Values estimated by a neural network for real and hypothetical materials (not simulated directly):

crystal, space group, functional, remark, highest Γ-point phonon frequency [1/cm]
Ca2NiGa, No. 160, ML-r²SCAN, without LO-TO splitting, 234
ErBi2O4Cl, P4/mmm, ML-r²SCAN, without LO-TO splitting, 550